ML estimates for possibly hypothetical materials (not simulated directly).

[ML-r2SCAN+rVV10] amorphous N29Si41H30 at 2.581 g/cm³ (remark: a learned potential made the glass): Young's modulus = 150 GPa
[ML-r²SCAN] tetragonal CoCuHg9Zr10 (P4mm): ΔEf = -0.20 eV/atom